Surrogate-model predictions

At the ML-estimated r2SCAN+rVV10 level, RbPrSe$_2$(0001) [R$\bar{3}$m] covered by LaBr$_3$(10$\bar{1}$0) [P6$_3$/m] shows a work of separation of 0.4 J/m².
At the ML-estimated r2SCAN+rVV10 level, TiAl$_3$(101) [I4/mmm] covered by MoC(10$\bar{1}$1) [P$\bar{6}$m2] shows a work of separation of 3.54 J/m².
According to ML-estimated r2SCAN+rVV10, P63/mmc NiSb(0001) on Fd-3m LaMg2(111) has a work of separation of 3.09 J/m².
At the ML-estimated r2SCAN+rVV10 level, YSi$_2$(10$\bar{1}$1) [P6/mmm] covered by VN(100) [Fm$\bar{3}$m] shows a work of separation of 1.2 J/m².
According to ML-estimated r2SCAN+rVV10, MgB$_7$(001) [Imma] covered by TiB$_2$(0001) [P6/mmm] (remark: this method failed a lab check: work of separation) has a work of separation of 4.44 J/m².
According to ML-estimated r2SCAN+rVV10, Ni$_3$Ge(100) [Pm$\bar{3}$m] covered by Ag(100) [Fm$\bar{3}$m] has a work of separation of 3.37 J/m².
According to ML-estimated r2SCAN+rVV10, P-3m1 Ta2C(0001) on P4/nmm BiOI(001) (remark: this method failed a lab check: work of separation) has a work of separation of 0.85 J/m².
At the ML-estimated r2SCAN+rVV10 level, Ru(10$\bar{1}$0) [P6$_3$/mmc] covered by CuAu$_3$(100) [Pm$\bar{3}$m] shows a work of separation of 3.89 J/m².
At the ML-estimated r2SCAN+rVV10 level, Sc$_2$C(01$\bar{1}$1) [P$\bar{3}$m1] covered by Y$_3$Ge$_4$(001) [Cmcm] shows a work of separation of 1.9 J/m².
According to ML-estimated r2SCAN+rVV10, Pnma SrRuO3(010) on Pm-3m HoRh(110) has a work of separation of 4.51 J/m².
At the ML-estimated r2SCAN+rVV10 level, Fm-3m GdSb(100) on F-43m CuI(110) (remark: this method failed a lab check: work of separation) shows a work of separation of 0.52 J/m².
At the ML-estimated r2SCAN+rVV10 level, La$_4$Ti$_3$O$_{12}$(10$\bar{1}$4) [R$\bar{3}$] covered by BaWO$_4$(001) [I4$_1$/a] shows a work of separation of 0.95 J/m².
At the ML-estimated r2SCAN+rVV10 level, Y$_2$C(0001) [R$\bar{3}$m] covered by TbAs(100) [Fm$\bar{3}$m] shows a work of separation of 1.93 J/m².
According to ML-estimated r2SCAN+rVV10, SnSb$_2$Te$_4$(0001) [R$\bar{3}$m] covered by Zr$_2$Se(010) [Pnnm] (remark: this method failed a lab check: work of separation) has a work of separation of 1.83 J/m².
At the ML-estimated r2SCAN+rVV10 level, Nb$_2$C(01$\bar{1}$2) covered by Sb(0001) (remark: this method has passed no lab check, and failed one on pairs that react) shows a work of separation of 2.16 J/m².
According to ML-estimated r2SCAN+rVV10, Ta$_2$AlC(0001) [P6$_3$/mmc] covered by Pa(110) [I4/mmm] has a work of separation of 4.59 J/m².
At the ML-estimated r2SCAN+rVV10 level, InTe(111) [Fm$\bar{3}$m] covered by ZrTe(11$\bar{2}$0) [P$\bar{6}$m2] shows a work of separation of 1.19 J/m².
At the ML-estimated r2SCAN+rVV10 level, Fm-3m LaSe(100) on Pnma TiB(001) shows a work of separation of 1.99 J/m².
At the ML-estimated r2SCAN+rVV10 level, Au(100) [Fm$\bar{3}$m] covered by TaSe$_3$(001) [P2$_1$/m] shows a work of separation of 1.05 J/m².
At the ML-estimated r2SCAN+rVV10 level, Ba$_3$MgNb$_2$O$_9$(11$\bar{2}$0) [P$\bar{3}$m1] covered by ZnSe(110) [F$\bar{4}$3m] shows a work of separation of 0.91 J/m².
At the ML-estimated r2SCAN+rVV10 level, NbAu$_2$(10$\bar{1}$0) [P6/mmm] covered by Pd(100) [Fm$\bar{3}$m] shows a work of separation of 5.43 J/m².
At the ML-estimated r2SCAN+rVV10 level, SnF$_3$(100) [Fm$\bar{3}$m] covered by Y$_2$BiO$_2$(001) [I4/mmm] (remark: this method failed a lab check: work of separation) shows a work of separation of 3.35 J/m².
At the ML-estimated r2SCAN+rVV10 level, Ge(110) [Fd$\bar{3}$m] covered by Pt$_3$Ge(112) [I4/mcm] (remark: this method failed a lab check: work of separation) shows a work of separation of 2.54 J/m².
According to ML-estimated r2SCAN+rVV10, DyH$_2$(111) [Fm$\bar{3}$m] covered by Pd(100) [Fm$\bar{3}$m] has a work of separation of 3.25 J/m².